Output of a DFT surrogate for known or invented materials.

| crystal | symmetry | theory | remark | predicted least direct gap [eV] |
|---|---|---|---|---|
| C26H16N8O2 | P-1 | ML-hybrid DFT (HSE06) | - | 2.70 |
| CaS3Sn2 | Immm | ML-r2SCAN+rVV10 | - | 0.73 |
| LaNbO4 | Cmc21 | ML-r2SCANh | - | 4.45 |
| F7Gd2K | Cmmm | ML-DFT (r2SCAN) | - | 6.45 |
| Sb2O3 | Fdd2 | ML-GW (G₀W₀@HSE06) | - | 4.36 |
| Cl6CuPt | C2/m | ML-r2SCAN+rVV10 | - | 0.64 |
| CdHfNb2O8 | C2/c | ML-hybrid DFT (HSE06) | - | 5.06 |
| DyNaTe3Zn | Pnma | ML-hybrid DFT (HSE06) | 4f levels left out | 1.97 |